Properties predicted by machine learning for possibly hypothetical materials

Task: estimate the ML-r2SCAN meta-GGA result for non-crystalline (B2O3)0.336(SiO2)0.571(P2O5)0.093 (remark: a learned potential made the glass).
Answer: total dielectric constant (electronic + ionic) 3.76

Task: estimate the ML-r2SCAN meta-GGA result for amorphous P35S37Te28 (remark: a learned potential made the glass).
Answer: total dielectric constant (electronic + ionic) 14.3

Task: estimate the ML-r2SCAN meta-GGA result for non-crystalline (SiO2)0.684(Y2O3)0.204(Ta2O5)0.112 (remark: a learned potential made the glass).
Answer: total dielectric constant (electronic + ionic) 9.8

Q: What does ML-r2SCAN meta-GGA give for amorphous Ge70Au20In10 oxide (remark: a learned potential made the glass)?
A: The total dielectric constant (electronic + ionic) is 8.2.